ML-r²SCAN with HSE06 band edges predicts that a N antisite on the Cs site in Cs3O3N (space group I4cm) (in the growth that favours it most) (remark: further charges may be stable) has a formation energy ΔEf with the Fermi level at the center of the bandgap of 2.1 eV.
an ML model of the study of a defect (r²SCAN+rVV10, against HSE06's band edges) gives Mg on In's site in In7AlSb8 (space group F-43m) (remark: further charges may be stable) a ΔEf of the defect at midgap under optimal growth conditions for its formation of 0.3 eV.